Surrogate-model predictions

Cmcm YGe(111) on C2/m ZnV2O6(10-1) by estimated r²SCAN+rVV10 (remark: this method failed a lab check: work of separation) → interfacial work of separation 1.8 J/m2
Pt₂Ge₃ (100) grown on BaTe₂ (100) by estimated r²SCAN+rVV10 (remark: this method failed a lab check: work of separation) → interfacial work of separation 1.2 J/m2
MoC (101̄0) grown on NbB₂ (101̄1) by estimated r²SCAN+rVV10 → interfacial work of separation 3.9 J/m2
Ir₃Si₄ (100) grown on tetragonal ZrO₂ (001) by estimated r²SCAN+rVV10 (remark: this method failed a lab check: work of separation) → interfacial work of separation 1.8 J/m2
LaYO₃ (001) grown on ScNiBi (110) by estimated r²SCAN+rVV10 → interfacial work of separation 2.1 J/m2
P63/mmc BN(0001) on Pnma Sn2S3(001) by estimated r²SCAN+rVV10 → interfacial work of separation 0.2 J/m2
Ru₇B₃ (101̄0) grown on YZn (100) by estimated r²SCAN+rVV10 → interfacial work of separation 4.6 J/m2
HoAs (100) grown on Dy (101̄0) by estimated r²SCAN+rVV10 → interfacial work of separation 1.6 J/m2
LaPb₃ (100) grown on BaMoO₄ (001) by estimated r²SCAN+rVV10 (remark: this method failed a lab check: work of separation) → interfacial work of separation 0.7 J/m2
Hf₂S (0001) grown on DyCl₃ (021) by estimated r²SCAN+rVV10 (remark: this method failed a lab check: work of separation) → interfacial work of separation 1.5 J/m2
ZnCr₂O₄ (100) grown on FeP₂ (101) by estimated r²SCAN+rVV10 → interfacial work of separation 2 J/m2
Nb₂Se (001) grown on PtAl (100) by estimated r²SCAN+rVV10 → interfacial work of separation 1.5 J/m2
Cmcm YSi(010) on P42/mnm MnO2(100) by estimated r²SCAN+rVV10 (remark: this method failed a lab check: work of separation) → interfacial work of separation 3.4 J/m2
Fm-3m LaMg3(110) on Pnnm Zr2Se(110) by estimated r²SCAN+rVV10 → interfacial work of separation 2 J/m2
SrTl (100) grown on SrAs (101̄0) by estimated r²SCAN+rVV10 (remark: this method failed a lab check: work of separation) → interfacial work of separation 1.1 J/m2
Ta₃B₂ (100) grown on ZrSiO₄ (100) by estimated r²SCAN+rVV10 (remark: this method failed a lab check: work of separation) → interfacial work of separation 2.1 J/m2
Cu₃NbS₄ (110) grown on YScO₃ (001) by estimated r²SCAN+rVV10 → interfacial work of separation 1.3 J/m2
P42/mnm MoO2(100) on Fd-3m LaNi2(100) by estimated r²SCAN+rVV10 → interfacial work of separation 2.8 J/m2
Cu (001) in contact with SnO2-terminated BaSnO₃ (001) (cubic perovskite structure) by estimated r²SCAN+rVV10 (remark: this method failed a lab check: a work of adhesion's change between two substrates) → interfacial work of separation 1.7 J/m2
WSi₂ (001) grown on PtIn₂ (111) by estimated r²SCAN+rVV10 → interfacial work of separation 1.8 J/m2
Pnnm CaCl2(100) on Fm-3m RbCl(100) by estimated r²SCAN+rVV10 → interfacial work of separation 0.2 J/m2
Mo₃Ga (111) grown on β-W (111) by estimated r²SCAN+rVV10 → interfacial work of separation 6.3 J/m2
Fd-3m C(111) on P3121 B2O3(01-11) by estimated r²SCAN+rVV10 → interfacial work of separation 1 J/m2
TaTe₂ (201̄) grown on ZnSiO₃ (110) by estimated r²SCAN+rVV10 (remark: this method failed a lab check: work of separation) → interfacial work of separation 0.4 J/m2